All values below are estimates from a machine-learned model of what the named method would give, not calculations or measurements. Some random noise has been added.

For the 1NN complex of the Re_Ge substitutional defect with In substituting for Ge in SiGe, ordered as zinc blende (the real alloy is random) (remark: all defects neutral), the binding energy at the estimated HSE06 level of theory is about 0.8 eV.
Property: bulk-to-interface segregation energy; system: an interstitial Ta atom where V3Ge meets Si(111) (remark: an idealized interface); estimated r2SCAN value: about -2.6 eV.
Result for Fe on a host lattice site as a nearest neighbour of Hf at an interstitial site in silicon, estimated HSE06 level, binding energy (energy released when two neutral defects form a neutral pair): 2.35 eV.
The estimated HSE06 functional places the defect-defect binding energy for a single Ru interstitial next to Br substituting for O in BeO (P63mc) (remark: all defects neutral) at -1.6 eV.
For the relaxed work of separation (impurity left on the energetically preferred surface) of Ru(0001) on La2SiO5(-101) (X1 oxyorthosilicate structure) with F at a dose of 2.8e14 cm^-2 where the two meet (remark: this method failed a lab check: a work of adhesion's change between two substrates), estimated r2SCAN+rVV10 yields 1.8 J/m2.
Property: interfacial work of separation; system: W(110) on ThO2(111) (fluorite structure) with 9.2 H atoms per square nanometre between them (remark: not checked against measurements); estimated r2SCAN value: 0.5 J/m².
Estimated r2SCAN predicts the segregation energy (negative when the best interface site is more stable than a site inside the semiconductor) for an extra B atom between lattice sites at the boundary between Si(001) and a film of Sn (remark: an idealized interface) to be about -2.31 eV.
Note that the estimated HSE06 defect-defect binding energy for the first-neighbour pair formed by the Hf_i defect and a single Nb interstitial in zinc-blende GaAs (remark: all defects neutral) is 1.04 eV.
Next is a defect pair in CaF2 with interstitial Mo next to an extra Na atom between lattice sites (remark: all defects neutral), where estimated HSE06 puts the binding energy at about -0.5 eV.
Applied to a pair of adjacent defects in BN (P63/mmc) comprising Ge on the B sublattice and a vacancy on the N sublattice, estimated HSE06 gives the complex binding energy (sum of the two neutral formation energies minus that of the neutral pair) as 4.8 eV.
In this work, the work of separation after relaxation for Sb(0001) on GaN(11-20) (wurtzite structure) with 7.9 C atoms per square nanometre between them (remark: this method failed its lab check) at the estimated r2SCAN+rVV10 level is 0.4 J/m2.
[estimated HSE06] The neutral binding energy (referenced to the two isolated neutral defects, positive if pairing is favoured) for the product of interstitial Pd falling into a vacancy on the Al sublattice in Al2O3 (C2/m) is 10.6 eV.
Note on a defect pair in GaN with a single O interstitial next to the Na-on-Ga substitution: pair binding energy (neutral charge states, negative if unbound) with estimated HSE06 is about 1.23 eV.
With estimated r2SCAN, the segregation energy per dopant atom for interstitial Ta at the boundary between Si(111) and a film of PdCu3 (remark: an idealized interface) is -1.7 eV.
Note on the Pb(001)/LaB6(111) (calcium hexaboride structure) boundary decorated with Cl impurities at 8.7e14 cm⁻² (remark: not checked against measurements): relaxed separation work (lower of the values for leaving the impurity on the film or on the substrate) with estimated r2SCAN is 0.4 J/m2.
This section concerns Sn substituting for Si at the buried interface of GdSi2 (ThSi2 type)-covered Si(001) (remark: an idealized interface), whose bulk-to-interface segregation energy in estimated r2SCAN is about -0.47 eV.
Result for B substituting for Mo and the Cl-on-S substitution on neighbouring sites in monolayer MoS2, estimated HSE06 level, neutral complex binding energy: about 2.5 eV.
